Estimated by a model fitted to DFT

[estimated HSE06] zinc-blende InP, Se on P's site next to interstitial Li: binding energy when E_F lies at the conduction band's bottom = -0.4 eV
[surrogate r2SCAN] LaAlO3 in R-3c, Cr migration by the interstitial mechanism, rhombohedral, charge 0: migration enthalpy = 1.26 eV
[estimated HSE06] β-Si3N4, complex of a Ge_Si substitution and Re replacing a Si atom (remark: shallow levels aren't counted): thermodynamic -2/-3 level above the valence band = 5.08 eV
[surrogate HSE06] zinc-blende GaAs, extra, interstitial C atom beside In in place of one Ga atom (remark: shallow levels aren't counted): +1/0 thermodynamic level (from VBM) = 0.25 eV
[ML-predicted HSE06] ZrSiO4 in I41/amd, N replacing an O atom beside Cl replacing an O atom: pair binding energy at total charge 0 = 0.6 eV
[ML-estimated HSE06] α-BeO, Si on Be's site next to a vacancy of Be: binding energy for E_F pinned at the conduction band's bottom = -1.65 eV
[ML-predicted HSE06] monoclinic HfO2 in P21/c, B_Hf-H_i complex: pair binding energy (B_Hf(0) + H_i(+1) → B_Hf–H_i(+1)) = 1.03 eV
[ML-HSE06] rhombohedral LiTaO3, interstitial S atoms, q = +2: kinetic barrier to long-range diffusion = 1.35 eV